Approximate values from a learned model for real and hypothetical materials (not first-principles results)

With ML-hybrid DFT (HSE06), we obtain for Na3Li9La2Y6Pa12O48 (P-1) a predicted electronic band gap of 4.8 eV.